Approximate values from a learned model for known or invented materials (not simulated directly).

Calculations on the (102) facet of Tb5Ni2Bi (#140) with ML-r2SCAN+rVV10 yield a workfunction of 3.22 eV.
With ML-DFT (r2SCAN), we obtain for the (10-17) facet of Ti3V3Sb2 (#160) a workfunction of 3.79 eV.